body-centered cubic molybdenum, dilute Ti impurity; ML-r²SCAN; dissolution energy from the elemental solute -0.98 eV
phosphorus in Cmce, dilute Ga impurity; ML-r2SCAN+rVV10; dissolution energy from the elemental solute 0.54 eV
Cu in Fm-3m, dilute Ir solute; ML-r²SCAN; dissolution energy from the elemental solute 0.34 eV